Estimates for ideal, clean interfaces

With ML-predicted r2SCAN+rVV10, we obtain for Fm-3m LiCl(100) on Ia-3 Ho2O3(110) a work of separation of 0.73 J/m².
Calculations on an Au(111)/LaPO4(010) stack with ML-predicted r2SCAN+rVV10 (remark: this method failed a lab check: a work of adhesion's change between two substrates) yield a work of separation of 0.53 J/m².
Calculations on P-6m2 MoP(10-10) on Pm-3m YbIn(111) with ML-predicted r2SCAN+rVV10 yield a work of separation of 2.31 J/m².
Calculations on hexagonal Ti2AlC(0001) with a cubic ScPd3(100) overlayer with ML-predicted r2SCAN+rVV10 yield a work of separation of 4.52 J/m².
With ML-predicted r2SCAN+rVV10, we obtain for hexagonal Re(10-11) with a tetragonal Ti4O5(100) overlayer a work of separation of 4.07 J/m².
With ML-predicted r2SCAN+rVV10, we obtain for cubic BaNbO3(110) with a Chevrel-phase Mo3Te4(11-20) overlayer a work of separation of 0.81 J/m².
With ML-predicted r2SCAN+rVV10, we obtain for a Ga(010)/Pd2Si(10−11) stack (remark: this method has passed no lab check, and failed one on pairs that react) a work of separation of 2.42 J/m².
Calculations on perovskite GdScO3(001) with a tetragonal MoSi2(001) overlayer with ML-predicted r2SCAN+rVV10 (remark: this method failed a lab check: work of separation) yield a work of separation of 2.22 J/m².